Estimated by a model fitted to DFT

monoclinic Nb$_{6}$C$_{5}$(11$\bar{1}$) on orthorhombic BaGeO$_{3}$(001) was studied in ML-r2SCAN+rVV10 (remark: this method failed a lab check: work of separation), where its work of separation (WoS) equals 1.3 J/m². Pm-3m ScRh3(111) on R-3m MgB9N(0001) was studied in ML-r2SCAN+rVV10 (remark: this method failed a lab check: work of separation), where its work of separation (WoS) equals 5.2 J/m². Pbcn Mo2C(010) on P-3m1 ZrTe2(0001) was studied in ML-r2SCAN+rVV10, where its work of separation (WoS) equals 1.6 J/m². Within ML-r2SCAN+rVV10, hexagonal Y$_{5}$Si$_{3}$(10$\bar{1}$0) on tetragonal Ni$_{3}$P(110) is found to have a work of separation (WoS) of 3.1 J/m². Within ML-r2SCAN+rVV10, P-6m2 TaN(10-11) on P213 RuGe(110) (remark: this method failed a lab check: work of separation) is found to have a work of separation (WoS) of 3.9 J/m². Within ML-r2SCAN+rVV10, cubic Ar(100) on trigonal Tm$_{2}$O$_{2}$S(01$\bar{1}$1) is found to have a work of separation (WoS) of 0.2 J/m². P-3m1 PdTe2(0001) on P-421m BaS3(101) was studied in ML-r2SCAN+rVV10 (remark: this method failed a lab check: work of separation), where its work of separation (WoS) equals 0.4 J/m². Within ML-r2SCAN+rVV10, rhombohedral KSmS$_{2}$(0001) on hexagonal Na$_{3}$P(0001) is found to have a work of separation (WoS) of 0.6 J/m². P63/mmc Nb2AlC(0001) on P63/mmc Dy(10-10) was studied in ML-r2SCAN+rVV10, where its work of separation (WoS) equals 3.2 J/m². Im-3m V(111) on P63/mmc LaSeF(0001) was studied in ML-r2SCAN+rVV10 (remark: this method failed a lab check: work of separation), where its work of separation (WoS) equals 1.4 J/m². Within ML-r2SCAN+rVV10, tetragonal PrSF(001) on rhombohedral NaYS$_{2}$(10$\bar{1}$4) is found to have a work of separation (WoS) of 1.1 J/m². Within ML-r2SCAN+rVV10, Co(0001)/M′-fergusonite-type YTaO$_{4}$($\bar{1}$11) (remark: this method failed a lab check: a work of adhesion's change between two substrates) is found to have an interfacial cleavage energy of 1.2 J/m². Pm-3m BaZrO3(110) on Fddd Sc2Te3(001) was studied in ML-r2SCAN+rVV10, where its work of separation (WoS) equals 1.5 J/m². Within ML-r2SCAN+rVV10, monoclinic TaSe$_{3}$(001) on tetragonal Nb$_{5}$Si$_{3}$(100) is found to have a work of separation (WoS) of 2.4 J/m². Fm-3m YB12(111) on P3112 V6C5(0001) was studied in ML-r2SCAN+rVV10, where its work of separation (WoS) equals 5.6 J/m². Within ML-r2SCAN+rVV10, orthorhombic SrCO$_{3}$(101) on hexagonal AlN(11$\bar{2}$0) is found to have a work of separation (WoS) of 1.1 J/m². hexagonal NbN(10$\bar{1}$1) on tetragonal AgGaTe$_{2}$(101) was studied in ML-r2SCAN+rVV10 (remark: this method failed a lab check: work of separation), where its work of separation (WoS) equals 2 J/m². Within ML-r2SCAN+rVV10, Ni(001)/rock salt-type TiC(110) (remark: this method has passed no lab check, and failed one on pairs that react) is found to have an interfacial cleavage energy of 5 J/m². Fd-3m Ge(100) on Fd-3m Si(110) was studied in ML-r2SCAN+rVV10, where its work of separation (WoS) equals 2.1 J/m². tetragonal PdHg(111) on cubic TbHg(100) was studied in ML-r2SCAN+rVV10, where its work of separation (WoS) equals 3.2 J/m². Within ML-r2SCAN+rVV10, hexagonal Zr$_{5}$Al$_{3}$C(0001) on hexagonal TaB$_{2}$(0001) is found to have a work of separation (WoS) of 4.7 J/m². Within ML-r2SCAN+rVV10, Cmcm ZrSi2(021) on Pm-3m HfRu(110) is found to have a work of separation (WoS) of 3.6 J/m². Within ML-r2SCAN+rVV10, hexagonal WS$_{2}$(0001) on cubic Ar(111) is found to have a work of separation (WoS) of 0.1 J/m². Within ML-r2SCAN+rVV10, cubic Au(111) on trigonal CaMg$_{2}$As$_{2}$(0001) (remark: this method failed a lab check: work of separation) is found to have a work of separation (WoS) of 1.4 J/m². C2/m TaAs2(10-1) on P4/mmm CoPt(101) was studied in ML-r2SCAN+rVV10, where its work of separation (WoS) equals 2.4 J/m². cubic LuMg(110) on orthorhombic ZrO$_{2}$(210) was studied in ML-r2SCAN+rVV10 (remark: this method failed a lab check: work of separation), where its work of separation (WoS) equals 2.1 J/m². Within ML-r2SCAN+rVV10, P63/m Nb3Se4(11-20) on P-3m1 NiTe2(0001) is found to have a work of separation (WoS) of 0.3 J/m². Within ML-r2SCAN+rVV10, Fd-3m Bi2Ru2O7(100) on P21/m TiS3(001) (remark: this method failed a lab check: work of separation) is found to have a work of separation (WoS) of 0.6 J/m². Within ML-r2SCAN+rVV10, cubic MgAg(100) on hexagonal Ru(10$\bar{1}$0) is found to have a work of separation (WoS) of 3.2 J/m². monoclinic SrBi$_{2}$O$_{4}$(100) on rhombohedral KTbS$_{2}$(10$\bar{1}$4) was studied in ML-r2SCAN+rVV10, where its work of separation (WoS) equals 0.3 J/m². Within ML-r2SCAN+rVV10, hexagonal Ti$_{2}$AlC(0001) on hexagonal NiSb(0001) is found to have a work of separation (WoS) of 4.1 J/m². Within ML-r2SCAN+rVV10, C2/m Nb2Se(001) on C2/m In2Ge2O7(010) (remark: this method failed a lab check: work of separation) is found to have a work of separation (WoS) of 1.2 J/m².